Values estimated by a neural network for materials that may not exist (not calculations).

ML-r2SCAN+rVV10 gives rhombohedral Ag2BrF3Rb (space group R-3m) a plasma frequency of 1.5 eV.

ML-r2SCAN meta-GGA predicts that monoclinic AlGaMn4Ru2 (space group Cm) has a plasma frequency of 2.4 eV.

ML-r2SCAN meta-GGA predicts that orthorhombic CeGaP2Rh4Ru3 (space group Pmm2) has a plasma frequency of 3.1 eV.

ML-r2SCAN meta-GGA gives CaAlSn5 (space group P4/mmm) a plasma frequency of 6.1 eV.

ML-r2SCAN, from the Fermi surface gives orthorhombic Ga6In6Te5Y5 (space group Immm) a mean plasma frequency of 3.1 eV.

ML-r2SCAN meta-GGA predicts that LaAgGa2 (space group Cmcm) has a plasma frequency of 3.7 eV.

ML-r2SCAN meta-GGA predicts that orthorhombic AsLa3P2 (space group Pnma) has a plasma frequency of 0.3 eV.

ML-r2SCAN meta-GGA gives CoO2Ni (space group I4/mmm) a plasma frequency of 2.8 eV.